Neural-network predictions for known or invented materials (not calculations)

NaPTe4 (P4/nbm) by ML-HSE → estimated band gap 0.88 eV
MnV2S6 (C2/m) by ML-HSE → estimated band gap 0.00 eV
Ag1 K2 S3 Te1 V1 (Cc, No. 9) by ML-HSE → estimated band gap 1.74 eV
LaGd6ScS12 (lanthanum gadolinium scandium sulfide) (P4/n, No. 85) by ML-HSE → estimated band gap 2.16 eV
ordered Na0.5Li0.5F (P2_1/m, No. 11) by ML-HSE → estimated band gap 9.35 eV
Ba2SrCrO6 (barium strontium chromium oxide) (I4/m, No. 87) by ML-DD-r2SCANH with spin-orbit coupling → estimated band gap 2.48 eV
Cl5 Cs2 F1 Os1 (I4mm, No. 107) by ML-HSE → estimated band gap 1.96 eV
NaYZn2S4 (P-3m1) by ML-HSE → estimated band gap 3.01 eV
Y3ZrTi16S32 (yttrium zirconium titanium sulfide) (Fmm2, No. 42) by ML-HSE → estimated band gap 0.49 eV
InSbH18C17O8 (P-1, No. 2) by ML-DD-RSH-CAM with spin-orbit coupling → estimated band gap 5.58 eV
B6 Cd1 N6 Sb2 Te1 (P3, No. 143) by ML-HSE → estimated band gap 0.82 eV
C30H35N3O4 (P1, No. 1) by ML-HSE → estimated band gap 4.00 eV